HfRu4Zn2Ge (P4/mmm), (101) surface by an ML model of the study of adsorption in HSE06 (starting from r2SCAN's structures) => adsorption energy of F by HSE06 -1.00 eV
AlTiSe3Cl (Pm), (001) surface by ML-RPBE => adsorption energy of H by RPBE 0.35 eV
NaIn12 (No. 139), (110) facet by ML-DFT (r2SCAN) => adsorption energy of O by r2SCAN 0.05 eV
TaRhB2 (Pmmn), (111) surface by ML-DFT (r2SCAN) => adsorption energy of O by r2SCAN -1.49 eV
WGe (No. 63), (111) facet by an ML model of the study of adsorption in HSE06+D4 (starting from r2SCAN's structures) => adsorption energy of H by HSE06+D4 -0.64 eV
LaAgIn6 (No. 123), (001) facet by ML-DFT (r2SCAN) => adsorption energy of H by r2SCAN -0.04 eV
Y6FeAl2 (No. 189), (11-21) facet by an ML model of the study of adsorption in HSE06+D4 (starting from r2SCAN's structures) => adsorption energy of H by HSE06+D4 -1.30 eV
KCe2Mo2Sb8N16 (Cmcm), (001) surface by an ML model of the study of adsorption in HSE06+D4 (starting from r2SCAN's structures) => adsorption energy of H by HSE06+D4 -0.78 eV
ScPd7Zn2 (No. 12), (100) facet by ML-RPBE => adsorption energy of S by RPBE -1.35 eV
TaReGe (Ima2), (100) surface by an ML model of the study of adsorption in HSE06 (starting from r2SCAN+rVV10's structures) => adsorption energy of C by HSE06 1.62 eV
Th2CN (No. 166), (0001) facet by ML-DFT (r2SCAN) => adsorption energy of NH3 by r2SCAN -1.11 eV
Fe2Co3Ga (P-3m1), (10-14) surface by ML-DFT (r2SCAN) => adsorption energy of N by r2SCAN -0.86 eV